Surrogate-model predictions for known or invented materials.

| Formula | Space group | Case | Functional | Remark | Result |
|---|---|---|---|---|---|
| LiB3O5 | Pna21 | (100) surface | ML-r²SCAN | - | E_vac − E_VBM 7.35 eV |
| C4H14PbN8O6 | P-1 | (121) surface, from the bulk band edges | ML-HSE | - | E_vac − E_VBM 6.95 eV |
| Tl2Cd2AgTe3PdO14 | P-1 | - | ML-r²SCAN | - | hole mass 9.8 m_e |
| BaGa on amorphous Al2O3 | - | - | ML-r²SCAN | a learned potential made the glass; this method failed a lab check | effective work function 3.25 eV |
| SrCa3Se2F4 | I4/mmm | - | ML-HSE | - | predicted electronic band gap 3.80 eV |
| CaAg3 (10-12) | P6_3/mmc | - | ML-RPBE | - | RPBE ΔE_ads(*H) 0.02 eV |
| ZrZn/zinc oxide (000-1) | - | - | ML-r2SCAN with HSE06 band edges | this method failed a lab check | electron Schottky barrier 0.04 eV |
| Pu (plutonium) | P6_3/mmc | (11-20) face | ML-BEEF-vdW, on RPBE's structures | - | BEEF-vdW-computed energy of adsorption for CO -1.80 eV |
| Er3RuC4 | Immm | (011) surface | ML-GGA-PBEsol | - | work function Φ 2.65 eV |
| SrMg2Ga2N4 | Cm | - | ML-r2SCANh | - | total (electronic + ionic) dielectric constant 15.0 |
| SrSiSb3 | I4mm | - | ML-r²SCAN | - | formation energy per atom -0.33 eV per atom |
| Y4Si3S12 | P2_1/c | - | ML-r²SCAN | - | hole mass 3.8 m_e |